These calculated values have been blurred a little, so none is exact

monoclinic ordered Hf₀.₅Zr₀.₅O₂ (space group Pc, No. 7), Al–Al complex (Al_Zr–Al_Zr), ordered arrangement of the alloy atoms by approximate HSE06 => binding energy (energy cost of separating the pair) for Al_Zr⁻ + Al_Zr⁻ -> (Al_Zr–Al_Zr)²⁻ 0.45 eV
baddeleyite-type hafnium dioxide, Sr–Sr complex (Sr_Hf–Sr_Hf) by approximate HSE06 (remark: the host may rearrange around Sr_Hf–Sr_Hf(0); the host may rearrange around Sr_Hf(0)) => binding energy (energy cost of separating the pair) for Sr_Hf⁰ + Sr_Hf⁰ -> (Sr_Hf–Sr_Hf)⁰ 1.59 eV